Learned estimates of DFT results for materials that may not exist.

We ran ML-HSE06 with spin–orbit coupling on the interface of In0.8125Al0.1875As0.5Sb0.5 with Al0.25Ga0.75As0.0625Sb0.9375 on InP(001) (remark: this method failed a lab check) and found that its valence band offset (In0.8125Al0.1875As0.5Sb0.5 relative to Al0.25Ga0.75As0.0625Sb0.9375) is -0.14 eV. When the orthorhombic Nb2B3(111)/monoclinic Nb2Se3(10-1) interface, coincidence cell 2 is calculated with ML-r2SCAN+rVV10 (remark: this method failed a lab check), the work per unit area to separate the interface into two free surfaces is 1.31 J/m^2. When GaAs0.0625Sb0.9375/In0.25Al0.75P on GaAs(001) is calculated with ML-HSE06 with spin–orbit coupling (remark: this method failed a lab check), the conduction band offset (In0.25Al0.75P relative to GaAs0.0625Sb0.9375) is -0.21 eV. When the Er3Si5/zinc oxide (0001) metal-semiconductor junction is calculated with ML-r2SCAN with HSE06 band edges (remark: this method failed a lab check; 4f levels left out), the n-SBH is -0.61 eV. When the interface of Al0.75Ga0.25As with GaAs0.9375Sb0.0625 on InAs(001) is calculated with ML-HSE06 with spin–orbit coupling (remark: this method failed a lab check), the conduction band offset (GaAs0.9375Sb0.0625 relative to Al0.75Ga0.25As) is -0.59 eV. When the (0001) trigonal ThWS4 surface [P-3m1] (from the bulk band edges) is calculated with ML-r2SCAN+rVV10, the ionisation energy is 5.94 eV. We ran ML-r2SCAN on tetragonal Bi12InCa10SbO32 [P4_2/nnm] and found that its ε(0) is 22.0. When the (110) orthorhombic Nb2BeY2B10 surface [Pmn2_1] is calculated with ML-r2SCAN+rVV10, the WF is 3.94 eV. When orthorhombic gadolinium aluminate (100) on monoclinic lanthanum tantalate (100), coincidence cell 2 is calculated with ML-r2SCAN+rVV10 with HSE06 band edges (remark: 4f levels left out), the valence band offset (GdAlO3 relative to LaTaO4) is -0.09 eV. We ran an ML model of a learned potential on amorphous Sb56Mg37La7 oxide and found that its density is 4.42 g/cm³. We ran ML-r2SCAN on a neutral Nd vacancy in ZrNd [Fm-3m] (Nd-rich) and found that its formation enthalpy is 1.83 eV. We ran ML-r2SCAN+rVV10 with HSE06 band edges on tetragonal BaCu2O2(100) on α-CaF2(110) and found that its valence band offset (BaCu2O2 relative to CaF2) is 4.78 eV.